Estimates, from a fitted model

ML-estimated bandgap [eV]:
Li2CaP2O7 7.83
Cs3Hg2F7 4.10
CuGa0.6Cr0.4O2 2.86
Ge0.9Sn0.1S [#62] 1.51
Na0.8Li0.2YbO2 4.38
Mg0.95Ca0.05O 7.55
LiO12Sb3Sr4 4.22
In2CuTlSe4 1.13
MgTe4Yb2 1.33
OPdSe [#61] 0.92
Sb2H5C2SN6 3.28
In1.7Ga0.3HgSe4 1.48
Rb0.05Na2.95BS3 3.50
Sr3S0.3Se2.7ClO8 4.55
Ba2MoO5 3.48
CdSe4W 1.35